Approximate values from a learned model for possibly hypothetical materials (not calculations)

Hf3TiIn (space group Cmcm), (001) surface by ML-DFT (r2SCAN) -> surface energy σ 1.78 J/m^2
Mn2CdRh2S2Cl8 (space group R-3), (0001) face by ML-DFT (r2SCAN) -> surface energy σ 0.08 J/m^2
PbHfO3 (space group Pm-3m), (221) surface by ML-DFT (r2SCAN) -> surface energy σ 1.06 J/m^2
Hf-Ta-W compound Hf2TaW3 (space group P6_3/mmc), (10-13) face by ML-DFT (r2SCAN) -> surface energy σ 3.07 J/m^2
silver antimonide (Ag2Sb) (space group P-62m), (11-21) face by ML-r²SCAN+rVV10 -> surface energy σ 0.62 J/m^2
tantalum niobium carbide (Ta5NbC3) (space group P31m), (2-1-13) face by ML-DFT (r2SCAN) -> surface energy σ 2.82 J/m^2
Mg-Co-Cu compound Mg2Co3Cu (space group P-3m1), (10-10) face by ML-DFT (r2SCAN) -> surface energy σ 1.43 J/m^2
thallium chromium iridium sulfide (TlCr3Ir2S8) (space group C2/m), (11-2) face by ML-DFT (r2SCAN) -> surface energy σ 0.77 J/m^2